The (12-1) surface of Rh2GeS5 [P2/m] was studied in ML-r²SCAN, where its surface formation energy equals 0.53 J/m².
Within ML-r²SCAN+rVV10, melt-quenched amorphous Si0.62B0.38OxNy (N/(N+O) = 0.71) (remark: a learned potential made the glass) is found to have a formation energy per atom of -1.45 eV/atom.
Within ML-r²SCAN, amorphous Al52Si36Ti12 oxide (remark: a learned potential made the glass) is found to have a formation energy per atom of -3.04 eV/atom.
Within ML-r²SCAN+rVV10, a (012) slab of monoclinic Zr3GeO8 [P21/c, no. 14] is found to have a surface formation energy of 1.55 J/m².
Within ML-r²SCAN+rVV10 with HSE06 band edges, P63/mcm Zr5Al3C(10-10) on P21/m Bi2In4S9(001) (remark: this method failed a lab check) is found to have a Schottky barrier Φn of 0.27 eV.
Within ML-r²SCAN with HSE06 band edges, MgGa2 on top of H-terminated diamond(111) (remark: this method failed a lab check) is found to have a Schottky barrier Φn of 4.65 eV.
Within ML-r²SCAN, tetragonal SrIrRhSi2 [I-4m2, no. 119] is found to have a Drude plasma frequency of 4.10 eV.
Within ML-r²SCAN+rVV10, melt-quenched amorphous Al0.57Zn0.43O1.285 (remark: a learned potential made the glass) is found to have a modulus of elasticity in tension of 119 GPa.